Properties predicted by machine learning for real and hypothetical materials:

HfTaTiInC (No. 47); ML-DFT (r2SCAN); K0: 158 GPa
InGaAs2 (100) (P-4m2) [zincblende (110)]/gallium selenide (0001) (P-6m2); ML-r²SCAN+rVV10 (remark: this method failed a lab check); work of separation (WoS): 0.2 J/m2
CoTi2WN5 (P-1); ML-r²SCANh; static dielectric constant: 48
amorphous As5S95; ML-r²SCAN with HSE06's shift (remark: a learned potential made the glass; this method failed a lab check); predicted Tauc optical gap: 2.5 eV
Zr3Mn2Rh(1 1 3) surface (No. 123); ML-DFT (r2SCAN); oxygen adsorption energy calculated with the r²SCAN functional: -3.0 eV
LaScTeO6 (No. 163), Li_La center; ML-r²SCAN with HSE06 band edges (remark: further charges may be stable); transition level ε(0/1-) measured from the VBM: 1.3 eV
NaTa0.5Sb0.5O3/potassium tantalate heterojunction, (001) orientation, at the in-plane lattice constant of SrHf0.25Ti0.75O3; an ML model of a dielectric-dependent hybrid with spin–orbit coupling (remark: this method failed a lab check); VBO (first layer relative to the second layer): -0.3 eV
CuAu2Na6 (No. 12); ML-DFT (r2SCAN); bare plasma frequency ωpl: 4.6 eV
amorphous Si86N14 (ρ = 2.270 g/cm³); ML-r²SCAN+rVV10 (remark: a learned potential made the glass); per-atom formation energy: 0.0 eV atom⁻¹
rubidium fluoride (100) (Fm-3m)/titanium (0001) (P63/mmc); ML-r²SCAN+rVV10 (remark: this method failed a lab check); work of separation (WoS): 1.1 J/m2
Cs2Au3Si4O8 (No. 191); ML-hybrid DFT (HSE06); predicted E_gap: 0.0 eV
amorphous Si0.61Ca0.28Al0.11O0.903N0.508; ML-r²SCAN with HSE06's shift (remark: a learned potential made the glass; this method failed a lab check); predicted Tauc optical gap: 5.3 eV
RbSmO2 (0001) (R-3m)/gadolinium aluminate (110) (Pnma); ML-r²SCAN+rVV10 (remark: this method failed a lab check); work of separation (WoS): 0.4 J/m2
amorphous Al15Ge53Se32; ML-r²SCAN with HSE06's shift (remark: a learned potential made the glass; this method failed a lab check); predicted Tauc optical gap: 0.9 eV
SnICl(1 0 1) surface (No. 129); ML-r²SCAN+rVV10; surface energy σ: 0.2 J/m2
Hf7Zn6 (I4/mmm), (112) surface; an ML model of the study of adsorption in HSE06 (starting from r²SCAN's structures); H adsorption energy (HSE06): -1.2 eV
La2CoInBi (No. 123); ML-r²SCAN+rVV10; bare plasma frequency ωpl: 3.7 eV
Y2ScMnGa9 (No. 51); ML-DFT (r2SCAN); shear modulus: 52 GPa
Tb2Zr3V3Ru4 (No. 26); ML-DFT (r2SCAN); intrinsic resistivity at 300 K: 117 μΩ-cm
Ca2Fe2O7 (No. 74), Fe and Ca on each other's sites, charge: 0; ML-r²SCAN+U; defect formation energy E_form of a closely spaced antisite pair: 2.8 eV
CuAu3 (100) (Pm-3m)/strontium orthotitanate (001) (I4/mmm); ML-r²SCAN+rVV10 (remark: this method failed a lab check); work of separation (WoS): 1.2 J/m2
gallium (010)/tin monoxide monolayer contact; ML-r²SCAN+rVV10; work of separation without relaxation: 1.0 J/m2
Cr2TeO5 (C2/c); ML-hybrid DFT (HSE06); high-frequency dielectric constant: 5.0
VZnO4F3 (No. 18); ML-r²SCAN+rVV10; CBM effective mass: 10 m_e